All results below come from a machine-learned surrogate that estimates what the named method would give; none is a calculation or measurement. Some random noise has been added.

Note that the estimated r2SCAN relaxed work of adhesion for Ru(0001) on Si-ended La2SiO5(010) (X1 oxyorthosilicate structure) with C at 0.30 monolayer coverage between them (remark: not checked against measurements) is about 0.5 J/m2.
The estimated HSE06 prediction for the neutral-pair binding energy of the 1NN complex of one Pd atom in an interstitial position with a single Ru atom replacing Si in silicon is 1.5 eV.
Estimated HSE06 predicts the binding energy (neutral pair relative to its separate neutral parts, positive if bound) for the nearest-neighbour configuration of the Ti_i defect and the Hf interstitial in wurtzite AlN to be about 0.5 eV.
Our estimated r2SCAN estimate of the interface segregation energy (lowest-energy interface site minus semiconductor bulk site) for interstitial Ru at the Rh2Ge/Si(001) interface (remark: an idealized interface) is -2.4 eV.
Next is the Pd(001)/PtCoO2(11-20) (delafossite structure) junction incorporating 6.9 atoms/nm² of Mn (remark: this method has passed no lab check, and failed one on pairs that react), where estimated r2SCAN+rVV10 puts the interfacial work of separation at about 3.1 J/m².
With the estimated r2SCAN functional, the segregation energy (dopant energy at the best interface site minus that inside the semiconductor) for the O interstitial at the Si(111) face beneath a layer of Ti5Sn3 (relaxed from COD 1541129) (remark: an idealized interface) works out to -1.0 eV.
As for Mg at a site normally held by Si in the interfacial region of Ti2Pd (relaxed from COD 1522585)/Si(110) (remark: an idealized interface), the interfacial segregation energy (energy at the preferred interface site, taking the semiconductor interior as zero) with estimated r2SCAN comes out at -2.7 eV.
If estimated HSE06 is used for the first-neighbour pair formed by Hf occupying one Zn site and the S-on-O substitution in InGaZnO4, the resulting pair dissociation energy (energy needed to split the neutral pair into isolated neutral defects) is -1.1 eV.
Estimated HSE06 pairing energy (isolated neutral defects minus neutral pair, positive if bound) for one Pd atom in an interstitial position immediately neighbouring one Co atom in an interstitial position in wurtzite ZnO: 2.6 eV.
